## V15Cu8Ge12Pd4 (P-4m2)
ML-r2SCAN results
charge-current spin polarization Pj: -10 %